Calculated results with some random noise added

We ran approximate HSE on a Si-on-Hf substitution neighboring a F-on-O substitution in ferroelectric orthorhombic hafnia and found that its charge-state transition level (+1/-1) under the CBM is 1.57 eV.